Estimated by a model fitted to DFT

compound	space group	case	theory	remark	result
α-Al2O3	R-3c	vacancy–boron complex (V_O–B_Al)	ML-HSE06	-	binding energy Eb for (B_Al–V_O)⁻ from B_Al⁻ + V_O⁰ (positive = bound) 1.09 eV
Si-I	-	vanadium interstitial defect next to an oxygen interstitial defect	ML-HSE06	-	binding energy Eb for Fermi level in the middle of the gap (positive = bound) 0.79 eV
4H-SiC	P63mc	As on Si's site next to K on Si's site	surrogate HSE06	shallow levels aren't counted	(2+/+) level relative to the valence band maximum 0.37 eV
wurtzite AlN	P63mc	K on Al's site next to S on N's site	ML-estimated HSE06	-	binding energy Eb for (K_Al–S_N)⁺ from K_Al⁰ + S_N⁺ (positive = bound) 0.8 eV
monoclinic HfO2	P21/c	P on Hf's site next to Re on Hf's site	ML-predicted HSE06	-	binding energy Eb for (P_Hf–Re_Hf)⁺ from P_Hf⁺ + Re_Hf⁰ (positive = bound) 0.27 eV
ZB GaAs	-	sodium–beryllium complex (Na_i–Be_Ga)	surrogate HSE06	-	binding energy Eb for (Be_Ga–Na_i)⁰ from Be_Ga⁻ + Na_i⁺ (positive = bound) 0.34 eV
wurtzite GaN	P6_3mc	molybdenum–aluminum complex (Mo_Ga–Al_Ga)	surrogate HSE06	-	binding energy Eb for (Al_Ga–Mo_Ga)³⁺ from Al_Ga⁰ + Mo_Ga³⁺ (positive = bound) -0.16 eV
bixbyite In2O3	Ia-3	indium divacancy (V_In–V_In)	ML-HSE06	-	binding energy Eb for Fermi level at the conduction band minimum (positive = bound) -0.53 eV
beta-Ga2O3	C2/m	As on O's site next to Be on Ga's site	surrogate HSE06	-	binding energy Eb for (As_O–Be_Ga)²⁺ from As_O³⁺ + Be_Ga⁻ (positive = bound) 2.36 eV
cubic Y2O3	-	gallium–chlorine complex (Ga_Y–Cl_O)	ML-HSE06	shallow levels aren't counted	(4+/3+) level relative to the valence band maximum 0.11 eV
h-BN	P6_3/mmc	vacancy–fluorine complex (V_N–F_N)	ML-predicted HSE06	-	binding energy Eb for neutral defects (positive = bound) 1.25 eV
low quartz (SiO2)	-	carbon–arsenic complex (C_i–As_Si)	ML-estimated HSE06	shallow levels aren't counted	(0/-) level relative to the valence band maximum 4.82 eV
monoclinic ZrO2	P2_1/c	vacancy–calcium complex (V_Zr–Ca_Zr)	ML-predicted HSE06	shallow levels aren't counted	(4-/6-) level relative to the valence band maximum 2.67 eV
wurtzite ZnO	P6_3mc	scandium–nitrogen complex (Sc_Zn–N_O)	surrogate HSE06	-	binding energy Eb for Fermi level at the conduction band minimum (positive = bound) 0.75 eV
rock-salt MgO	-	carbon–beryllium complex (C_Mg–Be_Mg)	ML-predicted HSE06	-	binding energy Eb for (Be_Mg–C_Mg)⁻ from Be_Mg⁰ + C_Mg⁻ (positive = bound) 1.69 eV